Output of a DFT surrogate for materials that may not exist

Formula; Space group; System; Functional; Remark; Result
Li4TiS4; Pnma; (100) surface; ML-r2SCAN+rVV10; -; ionisation energy 5.88 eV
nickel palladium molybdenum oxide NiPdMoO6; C2/c, No. 15; -; ML-HSE06; -; estimated band gap 2.25 eV
InAs/In0.6875Ga0.3125As heterostructure, pseudomorphic on GaAs(001); -; -; ML-HSE06 with spin–orbit coupling; this method failed a lab check; conduction band lineup (In0.6875Ga0.3125As measured from InAs) 0.11 eV
AlReSI2Cl8; P-1, No. 2; -; ML-r2SCAN+rVV10; -; mh* 8.2 m_e
Ba4Ga12NiRu2Pt; Cm, No. 8; -; ML-r2SCAN; -; heat of formation -0.50 eV per atom
P-3m1 MgCl2(0001)/R-3c AlF3(0001) stack; -; -; ML-r2SCAN+rVV10; this method failed a lab check; ideal work of separation 0.12 J m-2
calcium nickel iridium antimonide Ca2Ni4IrSb3; P-4m2, No. 115; (118)-oriented surface; ML-r2SCAN; -; WF 3.89 eV
Pt2Si on SiGe(110); -; -; ML-r2SCAN with HSE06 band edges; this method failed a lab check; electron barrier height 0.82 eV
Cd(0001) on NaCl(110) (rock salt structure); -; -; ML-r2SCAN+rVV10; this method failed a lab check; ideal work of separation 0.34 J m-2
strontium cobalt gallium oxide Sr2CoGaO6; C2/m, No. 12; -; ML-r2SCAN+U; -; estimated band gap 0.00 eV
TiSb on SiGe(110); -; -; ML-r2SCAN with HSE06 band edges; this method failed a lab check; electron barrier height 0.54 eV
potassium bismuth sulfide KBiS2; R-3m, No. 166; -; ML-r2SCAN; -; bulk elastic modulus 43.2 GPa
KBH4; P42/nmc, No. 137; Ca substituting for K (CaK); ML-r2SCAN with HSE06 band edges; further charges may be stable; (0/+1) CTL above the VBM 6.36 eV
Sc3HfSi4O13N; C2/m, No. 12; -; ML-r2SCAN; -; electronic part of the relative permittivity (εel) 3.62
SrAg2PuCl8; P-1; (10-1) surface; ML-r2SCAN+rVV10; -; specific surface energy 0.27 J m-2
Al2Ga6Cu2Te7S3(001) surface; Cmc21, No. 36; from the bulk band edges; ML-HSE06; -; ionisation energy 5.38 eV
copper beryllium aluminum sulfide CuBe2AlS4; Pnn2, No. 34; -; ML-r2SCAN+rVV10; -; κL (avg., isotopically pure, 300 K, r2SCAN-BTE) 14.6 W/m-K
Ca2AsF8; C2/c, No. 15; -; ML-r2SCAN+U; -; shear modulus G 25.3 GPa
cesium yttrium iodide Cs3Y2I9; P63/mmc, No. 194; -; ML-r2SCAN+rVV10; -; mh* 1.24 m_e
amorphous Ge35S36Te29; -; -; ML-r2SCAN with HSE06's shift; "a learned potential made the glass; this method failed a lab check"; estimated Tauc band gap 0.91 eV
hafnium zirconium selenide HfZrSe6; Pm, No. 6; -; ML-HSE06; -; electronic part of the relative permittivity (εel) 8.7
CdS0.1875Se0.8125/In0.0625Al0.9375As0.875Sb0.125 heterostructure, pseudomorphic on AlSb(001); -; -; ML-HSE06 with spin–orbit coupling; this method failed a lab check; conduction band lineup (In0.0625Al0.9375As0.875Sb0.125 measured from CdS0.1875Se0.8125) 0.68 eV
hafnium bismuth telluride Hf4Bi3Te; P4mm, No. 99; -; ML-r2SCAN+rVV10; -; estimated band gap 0.00 eV
Dy(SeO4)F; C2/c, No. 15; -; ML-HSE06; 4f levels left out; estimated band gap 6.29 eV